ML estimates for real and hypothetical materials

ML-DFT-r2SCAN run on ZrSm2CaN4 (Fmm2) (remark: 4f levels left out) finished: predicted band gap E_g = 0.8 eV
ML-r2SCAN+rVV10 run on rhombohedral ZnGeO3(0001)/cubic spinel ZnAl2S4(111) (remark: this method failed a lab check) finished: work per unit area to separate the interface into two free surfaces = 1.5 J m-2
ML-r2SCAN+rVV10 run on hexagonal YCu5(10-10)/cubic Cu3VS4(110) (remark: this method failed a lab check) finished: work per unit area to separate the interface into two free surfaces = 2.0 J m-2
ML-r2SCAN with HSE06 band edges run on MgHfO4·H2O (P-1), Mg self-interstitial (remark: further charges may be stable) finished: trap level E_t − E_v (0/+1) = 4.3 eV